Rough figures, taken from calculations and perturbed at random

Calculations on a Hf-on-Al substitution adjacent to a Ti-on-Al substitution in wurtzite AlN with approximate HSE yield a pairing energy for Hf_Al• + Ti_Al• -> (Hf_Al-Ti_Al)•• (positive if bound) of -0.16 eV.
Calculations on a B-on-Ge substitution adjacent to a vacant Si site in zinc-blende SiGe (ordered alloy) with approximate HSE yield a pairing energy for B_Ge′ + Va_Si× -> (B_Ge-Va_Si)′ (positive if bound) of -0.15 eV.
Calculations on In on Si's site next to interstitial Na in diamond cubic Si in Fd-3m with approximate HSE yield a pairing energy for Fermi level at the valence band maximum (positive if bound) of 0.91 eV.
With approximate HSE, we obtain for a Ga-on-Al substitution adjacent to a Mg-on-Al substitution in theta-Al2O3 a pairing energy for Fermi level in the middle of the gap (positive if bound) of 0.31 eV.
Calculations on an In-on-Zn substitution adjacent to a Li-on-Zn substitution in zinc-blende ZnSe in F-43m with approximate HSE yield a pairing energy for Fermi level at the valence band maximum (positive if bound) of 0.6 eV.
With approximate HSE, we obtain for a Ta-on-Hf substitution adjacent to H at an interstitial site in hafnium oxide HfO2 in Pca2_1 (remark: some electrons of Ta_Hf–H_i(-6) may be the host's own; Ta_Hf–H_i(-6) may not be converged; some electrons of Ta_Hf(-5) may be the host's own; Ta_Hf(-5) may not be converged) a pairing energy for Ta_Hf′′′′′ + H_i′ -> (Ta_Hf-H_i)′′′′′′ (positive if bound) of -0.48 eV.
Calculations on a Be-on-Ga substitution adjacent to a Mg-on-Ga substitution in monoclinic Ga2O3 with approximate HSE yield a pairing energy for Fermi level in the middle of the gap (positive if bound) of 0.02 eV.
With approximate HSE, we obtain for a Si substitutional adjacent to interstitial C in diamond (C) a pairing energy for neutral defects (positive if bound) of 1.2 eV.